Compound, Symmetry, Case, Functional, Result
(110)-oriented zirconium tungstate surface, Pmn21, from the bulk band edges, ML-HSE06, ionization potential 10.26 eV
CaNiGe3, Cmmm, -, ML-r2SCAN, plasma energy in r2SCAN 4.32 eV
La3Ga5NbO14, C2, -, an ML model of an optimally tuned hybrid with spin-orbit coupling, estimated band gap 2.63 eV
Na2Sn(PO4)2, P-3, -, ML-HSE06, electronic permittivity 2.47